Estimated by a model fitted to DFT

According to ML-predicted r2SCAN+rVV10, TaB2(10-11) deposited on Tb(10-11) has a work of separation of 3.17 J/m².